ML estimates for possibly hypothetical materials.

Task: estimate the ML-r²SCAN+rVV10 result for HgZnS2 (#8).
Answer: hole mass 0.69 m_e

Q: What does ML-r²SCAN give for MnFe2B (#62)?
A: The estimated band gap is 0.00 eV.

Q: What does ML-r²SCAN give for Li3SiH7 (C2/m)?
A: The mean electron effective mass is 0.54 electron masses.

Q: What does ML-r²SCAN+rVV10 with HSE06 band edges give for a film of Ba3SnO (110) on CoCr2O4 (110) (remark: this method failed a lab check)?
A: The electron barrier is 1.59 eV.

Task: estimate the ML-r²SCAN with hybrid band edges result for a Sc2Zr2O7 gate dielectric on Si (remark: a learned potential made the glass; this method failed a lab check).
Answer: electron barrier 1.30 eV

Task: estimate the ML-r²SCAN result for Al2O3 with a largely disordered Mo3La overlayer, with 7 interfacial O atoms per nm² (remark: a learned potential made the glass).
Answer: unrelaxed work of separation 2.66 J/m²

Task: estimate the ML-r²SCAN+rVV10 result for CrPS3 (C2/m).
Answer: estimated band gap 0.28 eV

Task: estimate the ML-HSE result for TiMn2Co2AsO12 (P-1).
Answer: electronic permittivity 6.90

Q: What does ML-r²SCANh give for BiYS3 (#62)?
A: The electronic permittivity is 7.73.

Task: estimate the ML-DD-RSH-CAM with r²SCAN's spin-orbit coupling result for Te2Se2O3 (#1).
Answer: estimated band gap 2.01 eV

Task: estimate the ML-r²SCAN result for a dilute Si dopant in tantalum metal (Ta) (#194).
Answer: heat of solution from its element -0.95 eV

Task: estimate the ML-r²SCAN+rVV10, without spin-orbit coupling, averaged at 300 K, over all directions result for CsPrTe2 (#166).
Answer: mean hole mass 0.57 mₑ

Q: What does ML-r²SCAN+rVV10 with HSE06 band edges give for Se vacancy in Ag2ZnSnSe3S (Cm) (in the growth that favours it most) (remark: further charges may be stable)?
A: The formation energy with Fermi level in mid gap is 1.47 eV.

Task: estimate the ML-r²SCAN result for RaNpNbO6 (#149).
Answer: electronic permittivity 4.22

Task: estimate the ML-r²SCAN result for a (011) slab of Ti2FeW3O12 (#6).
Answer: surface energy 0.96 J/m²

Task: estimate the ML-r²SCAN+rVV10 with HSE06 band edges result for a film of CaAg (010) on Bi2GeTe4 (0001) (remark: this method failed a lab check).
Answer: electron barrier -0.54 eV

Q: What does ML-r²SCAN give for Ba2GeO2S2 (#11)?
A: The mean electron effective mass is 0.60 electron masses.

Q: What does ML-r²SCAN+rVV10 give for the (21-34) surface of La3InO6 (R-3)?
A: The ionization potential is 4.33 eV.

Task: estimate the ML-r²SCAN+rVV10 with HSE06 band edges result for BaZrO3 (110)/Bi2O2Se (101), fit 2.
Answer: valence offset (film less substrate) -1.71 eV

Task: estimate the ML-DD-RSH-CAM result for P_S in Na5InS4 (#148) (remark: further charges may be stable).
Answer: transition level above valence band (0/-1) 2.72 eV

Q: What does ML-r²SCAN give for LaVTaGe2 (#119)?
A: The plasma frequency is 2.60 eV.

Task: estimate the ML-r²SCAN result for Nb8RhSi2Mg4 (#121).
Answer: plasma frequency 2.31 eV

Task: estimate the ML-r²SCAN result for HfSiO4 with a Zn3Pt overlayer (remark: a learned potential made the glass; this method failed a lab check).
Answer: effective work function 4.14 eV

Task: estimate the ML-GW (G0W0 from r²SCAN) result for NaTi2Ge2IOF18 (#1).
Answer: estimated band gap 6.52 eV